KNbO3/PbZrO3 on LaInO3(001) was studied in an ML model of a dielectric-dependent hybrid+SOC (remark: this method failed a lab check), where its barrier height for electrons going from KNbO3 to PbZrO3 equals 1.31 eV. Within an ML model of a dielectric-dependent hybrid+SOC, NaTa0.25Sb0.75O3/LaAl0.5In0.5O3 on KNbO3(001) (remark: this method failed a lab check) is found to have a barrier height for electrons going from NaTa0.25Sb0.75O3 to LaAl0.5In0.5O3 of 3.03 eV. Ba0.5Pb0.5SnO3/BaSn0.5Ge0.5O3 on BaSnO3(001) was studied in an ML model of a dielectric-dependent hybrid+SOC (remark: this method failed a lab check), where its barrier height for electrons going from Ba0.5Pb0.5SnO3 to BaSn0.5Ge0.5O3 equals -1.30 eV. Within an ML model of a dielectric-dependent hybrid+SOC, SrHf0.75Ti0.25O3/Ba0.5Sr0.5Zr0.75Sn0.25O3 (substrate: BiGaO3(001)) (remark: this method failed a lab check) is found to have a barrier height for electrons going from SrHf0.75Ti0.25O3 to Ba0.5Sr0.5Zr0.75Sn0.25O3 of 0.89 eV. Within an ML model of a dielectric-dependent hybrid+SOC, La0.5Y0.5Al0.25Sc0.75O3/PbHf0.25Ti0.75O3 (substrate: NaTaO3(001)) (remark: this method failed a lab check) is found to have a barrier height for electrons going from La0.5Y0.5Al0.25Sc0.75O3 to PbHf0.25Ti0.75O3 of -3.00 eV. Within an ML model of a dielectric-dependent hybrid+SOC, BaHf0.5Ge0.5O3/Ca0.5Pb0.5Sn0.5Ti0.5O3 (substrate: KSbO3(001)) (remark: this method failed a lab check) is found to have a barrier height for electrons going from BaHf0.5Ge0.5O3 to Ca0.5Pb0.5Sn0.5Ti0.5O3 of -1.65 eV. NaNbO3/Sr0.5Pb0.5Zr0.5Ge0.5O3 (substrate: NaTa0.25Nb0.75O3(001)) was studied in an ML model of a dielectric-dependent hybrid+SOC (remark: this method failed a lab check), where its barrier height for electrons going from NaNbO3 to Sr0.5Pb0.5Zr0.5Ge0.5O3 equals 1.76 eV. Sr0.5Pb0.5Zr0.25Ti0.75O3/BaZrO3 (substrate: AgTaO3(001)) was studied in an ML model of a dielectric-dependent hybrid+SOC (remark: this method failed a lab check), where its barrier height for electrons going from Sr0.5Pb0.5Zr0.25Ti0.75O3 to BaZrO3 equals 1.31 eV. Within an ML model of a dielectric-dependent hybrid+SOC, BaTiO3/KTa0.5Nb0.5O3 (substrate: K0.5Ag0.5NbO3(001)) (remark: this method failed a lab check) is found to have a barrier height for electrons going from BaTiO3 to KTa0.5Nb0.5O3 of -0.18 eV. Within an ML model of a dielectric-dependent hybrid+SOC, AgTaO3/KTaO3 (substrate: BiAl0.75Ga0.25O3(001)) (remark: this method failed a lab check) is found to have a barrier height for electrons going from AgTaO3 to KTaO3 of -0.23 eV. Sr0.5Pb0.5SnO3/La0.5Bi0.5InO3 (substrate: SrTiO3(001)) was studied in an ML model of a dielectric-dependent hybrid+SOC (remark: this method failed a lab check), where its barrier height for electrons going from Sr0.5Pb0.5SnO3 to La0.5Bi0.5InO3 equals 0.86 eV. Within an ML model of a dielectric-dependent hybrid+SOC, Y0.5Bi0.5Al0.5Lu0.5O3/CaHfO3 (substrate: SrSnO3(001)) (remark: this method failed a lab check) is found to have a barrier height for electrons going from Y0.5Bi0.5Al0.5Lu0.5O3 to CaHfO3 of 1.31 eV. LaInO3/Ba0.5Sr0.5Zr0.75Sn0.25O3 on Ba0.5Sr0.5HfO3(001) was studied in an ML model of a dielectric-dependent hybrid+SOC (remark: this method failed a lab check), where its barrier height for electrons going from LaInO3 to Ba0.5Sr0.5Zr0.75Sn0.25O3 equals 0.60 eV. Within an ML model of a dielectric-dependent hybrid+SOC, β-Al1.25In0.5Ga0.25O3/β-Ga2O3 (substrate: β-Al0.5In0.5GaO3(001)) (remark: this method failed a lab check) is found to have a barrier height for electrons going from β-Al1.25In0.5Ga0.25O3 to β-Ga2O3 of -0.52 eV. Within an ML model of a dielectric-dependent hybrid+SOC, Ca0.5Pb0.5Hf0.5Ti0.5O3/KTa0.5Nb0.5O3 (substrate: SrHf0.5Sn0.5O3(001)) (remark: this method failed a lab check) is found to have a barrier height for electrons going from Ca0.5Pb0.5Hf0.5Ti0.5O3 to KTa0.5Nb0.5O3 of -0.97 eV. Within an ML model of a dielectric-dependent hybrid+SOC, BaTiO3/SrHf0.25Ti0.75O3 (substrate: K0.5Ag0.5Ta0.25Nb0.75O3(001)) (remark: this method failed a lab check) is found to have a barrier height for electrons going from BaTiO3 to SrHf0.25Ti0.75O3 of 0.18 eV. β-Al1.5In0.25Ga0.25O3/β-Al0.25In0.25Ga1.5O3 (substrate: β-Ga2O3(010)) was studied in an ML model of a dielectric-dependent hybrid+SOC (remark: this method failed a lab check), where its barrier height for electrons going from β-Al1.5In0.25Ga0.25O3 to β-Al0.25In0.25Ga1.5O3 equals -0.97 eV. Within an ML model of a dielectric-dependent hybrid+SOC, KNbO3/SrHfO3 (substrate: Ba0.5Pb0.5SnO3(001)) (remark: this method failed a lab check) is found to have a barrier height for electrons going from KNbO3 to SrHfO3 of 3.01 eV. Within an ML model of a dielectric-dependent hybrid+SOC, PbZr0.75Sn0.25O3/SrSnO3 (substrate: SrHf0.75Ti0.25O3(001)) (remark: this method failed a lab check) is found to have a barrier height for electrons going from PbZr0.75Sn0.25O3 to SrSnO3 of -0.29 eV. Within an ML model of a dielectric-dependent hybrid+SOC, β-Al1.25In0.25Ga0.5O3/β-Al1.5Ga0.5O3 (substrate: β-Al1.25In0.5Ga0.25O3(010)) (remark: this method failed a lab check) is found to have a barrier height for electrons going from β-Al1.25In0.25Ga0.5O3 to β-Al1.5Ga0.5O3 of 0.72 eV. Within an ML model of a dielectric-dependent hybrid+SOC, β-In0.5Ga1.5O3/β-In0.25Ga1.75O3 (substrate: β-Ga2O3(001)) (remark: this method failed a lab check) is found to have a barrier height for electrons going from β-In0.5Ga1.5O3 to β-In0.25Ga1.75O3 of 0.17 eV. Within an ML model of a dielectric-dependent hybrid+SOC, NaSbO3/LaAl0.5Sc0.5O3 (substrate: SrTiO3(001)) (remark: this method failed a lab check) is found to have a barrier height for electrons going from NaSbO3 to LaAl0.5Sc0.5O3 of 3.72 eV. Within an ML model of a dielectric-dependent hybrid+SOC, PbHfO3/KTaO3 (substrate: Ca0.5Pb0.5Zr0.5Hf0.5O3(001)) (remark: this method failed a lab check) is found to have a barrier height for electrons going from PbHfO3 to KTaO3 of -0.51 eV. PbSnO3/BaTiO3 (substrate: PbZr0.75Ti0.25O3(001)) was studied in an ML model of a dielectric-dependent hybrid+SOC (remark: this method failed a lab check), where its barrier height for electrons going from PbSnO3 to BaTiO3 equals -0.20 eV.